Machine-learning estimates for known or invented materials (not simulated directly).

compound  symmetry  method  result
orthorhombic ordered Ba₀.₄Sr₀.₆Al  Ibam  ML-r2SCAN  free-carrier plasma frequency 1.78 eV
monoclinic FeTi₂  P2₁/m  ML-r2SCAN  free-carrier plasma frequency 2.69 eV
monoclinic CoCu₃La₄  Pm  ML-r2SCAN+rVV10  free-carrier plasma frequency 2.36 eV
monoclinic KLa₂Zn₂  C2/m  ML-r2SCAN  free-carrier plasma frequency 2.05 eV
orthorhombic Au₅CoCu₆  Immm  ML-r2SCAN  free-carrier plasma frequency 5.66 eV
cubic Ni₈Sc₅Y₃  Pm3̄m  ML-r2SCAN  free-carrier plasma frequency 5.39 eV
tetragonal B₂BaRu₂  I4/mmm  ML-r2SCAN  free-carrier plasma frequency 2.54 eV
hexagonal C₂La₃Zn  P6₃/mmc  ML-r2SCAN  free-carrier plasma frequency 2.62 eV
monoclinic GaZn₁₁Zr  C2/m  ML-r2SCAN  free-carrier plasma frequency 4.99 eV
cubic CaLaPtSi  I4̄3m  ML-r2SCAN  free-carrier plasma frequency 2.15 eV
trigonal Ag₃Ga₂Y  P3̄m1  ML-r2SCAN  free-carrier plasma frequency 5.17 eV
hexagonal CaInLa  P6̄m2  ML-r2SCAN  free-carrier plasma frequency 0.99 eV
orthorhombic Hf₂NbSb₂V  Pnma  ML-r2SCAN  free-carrier plasma frequency 2.21 eV
orthorhombic Ni₂NpO₈Pt  Cmmm  ML-r2SCAN+U  free-carrier plasma frequency 1.21 eV
Al2Pt6B  R-3m  ML-r2SCAN  free-carrier plasma frequency 3.90 eV
rhombohedral MgNi₄Th  R3̄m  ML-r2SCAN  plasma energy ħω_p (r2SCAN) 2.89 eV
monoclinic Ba₂La₃Pt₂  C2/m  ML-r2SCAN  free-carrier plasma frequency 2.17 eV
rhombohedral EuN₅Pr₄  R3̄m  ML-r2SCAN, from the Fermi surface  mean intraband plasma frequency 1.06 eV
monoclinic Cr₂ScSi₈Y  P2₁/m  ML-r2SCAN  free-carrier plasma frequency 1.58 eV
monoclinic Ga₆La₂Y₆Zn  C2/m  ML-r2SCAN  free-carrier plasma frequency 1.77 eV
triclinic Co₃Mg₄Mo₄Sc₆Ta₅  P1  ML-r2SCAN  free-carrier plasma frequency 1.95 eV
triclinic InN₆Ta₄Tl₂  P1  ML-r2SCAN  free-carrier plasma frequency 3.17 eV
monoclinic NiSc₅  Cm  ML-r2SCAN  free-carrier plasma frequency 1.78 eV
rhombohedral Ca₂Cu₄P₃Sn  R3m  ML-r2SCAN  free-carrier plasma frequency 3.73 eV
Al5As2Ir  I4/mcm  ML-r2SCAN  free-carrier plasma frequency 2.98 eV
Fe2Ga3Al5  Cm  ML-r2SCAN  free-carrier plasma frequency 2.19 eV
orthorhombic Mn₂NbRh₃  Cmmm  ML-r2SCAN  free-carrier plasma frequency 3.08 eV
Hf2TiZnFe12Ge2  P3m1  ML-r2SCAN  free-carrier plasma frequency 2.35 eV
monoclinic CoIn₂La₄  C2/m  ML-r2SCAN  free-carrier plasma frequency 2.36 eV
monoclinic Ba₄SSc  C2/m  ML-r2SCAN+rVV10  free-carrier plasma frequency 1.38 eV
monoclinic Nb₃Ti₆Zn  P2₁/m  ML-r2SCAN  free-carrier plasma frequency 2.06 eV
Pd2(PO4)3  C2/c  ML-r2SCAN  free-carrier plasma frequency 0.68 eV